Surrogate-model predictions

{"formula": "4H-SiC", "case": "F-on-C substitution complexed with a Se-on-C substitution", "xc": "estimated HSE06", "remark": "shallow levels aren't counted", "(+/2+) defect level below the bottom of the conduction band [eV]": 1.15}
{"formula": "h-BN", "sg": "P63/mmc", "case": "K on B's site next to interstitial Be", "xc": "ML-estimated HSE06", "remark": "shallow levels aren't counted", "(+/2+) defect level below the bottom of the conduction band [eV]": 5.49}
{"formula": "diamond cubic Si", "sg": "Fd-3m", "case": "Ag on Si's site next to Sb on Si's site", "xc": "ML-estimated HSE06", "remark": "shallow levels aren't counted", "(−/0) defect level below the bottom of the conduction band [eV]": 0.35}
{"formula": "cassiterite (SnO2)", "case": "Sb-on-Sn substitution complexed with a Co interstitial", "xc": "ML-estimated HSE06", "remark": "shallow levels aren't counted", "(2+/3+) defect level below the bottom of the conduction band [eV]": 1.21}
{"formula": "cubic In2O3", "case": "C-on-O substitution complexed with a Sc-on-In substitution", "xc": "estimated HSE06", "remark": "shallow levels aren't counted", "(2+/4+) defect level below the bottom of the conduction band [eV]": 0.39}
{"formula": "GaP", "case": "Zn-on-Ga substitution complexed with a C interstitial", "xc": "ML-estimated HSE06", "remark": "shallow levels aren't counted", "(0/+) defect level below the bottom of the conduction band [eV]": 1.7}
{"formula": "rutile GeO2", "sg": "P42/mnm", "case": "Fe on Ge's site next to Fe on Ge's site", "xc": "ML-estimated HSE06", "remark": "shallow levels aren't counted", "(2−/−) defect level below the bottom of the conduction band [eV]": 1.75}
{"formula": "C", "sg": "Fd-3m", "case": "Ge on C's site next to Sb on C's site", "xc": "ML-estimated HSE06", "remark": "shallow levels aren't counted", "(+/2+) defect level below the bottom of the conduction band [eV]": 5.19}
{"formula": "β-Si3N4", "case": "In-on-Si substitution complexed with a Si vacancy defect", "xc": "ML-HSE06", "remark": "shallow levels aren't counted", "(3−/2−) defect level below the bottom of the conduction band [eV]": 3.47}
{"formula": "ZnGaInO4", "sg": "P2/m", "case": "Be-on-Zn substitution complexed with a La-on-In substitution, an ordered alloy", "xc": "ML-HSE06", "remark": "shallow levels aren't counted", "(0/+) defect level below the bottom of the conduction band [eV]": 2.56}
{"formula": "cubic Y2O3", "sg": "Ia-3", "case": "F-on-O substitution complexed with a S-on-O substitution", "xc": "surrogate HSE06", "remark": "shallow levels aren't counted", "(3+/5+) defect level below the bottom of the conduction band [eV]": 4.98}
{"formula": "β-Ga2O3", "sg": "C2/m", "case": "Ba on Ga's site next to La on Ga's site", "xc": "ML-HSE06", "remark": "shallow levels aren't counted", "(−/0) defect level below the bottom of the conduction band [eV]": 2.84}
{"formula": "corundum (Al2O3)", "case": "Se-on-O substitution complexed with interstitial O", "xc": "estimated HSE06", "remark": "shallow levels aren't counted", "(2+/3+) defect level below the bottom of the conduction band [eV]": 7.37}
{"formula": "cubic Sc2O3", "sg": "Ia-3", "case": "Cd on Sc's site next to Zn on Sc's site", "xc": "ML-HSE06", "remark": "shallow levels aren't counted", "(+/2+) defect level below the bottom of the conduction band [eV]": 5.28}
{"formula": "wurtzite AlN", "sg": "P63mc", "case": "O on N's site next to Y on Al's site", "xc": "ML-predicted HSE06", "remark": "shallow levels aren't counted", "(−/0) defect level below the bottom of the conduction band [eV]": 0.65}
{"formula": "α-BeO", "case": "Ga-on-Be substitution complexed with a Zn-on-Be substitution", "xc": "ML-estimated HSE06", "remark": "shallow levels aren't counted", "(+/2+) defect level below the bottom of the conduction band [eV]": 8.95}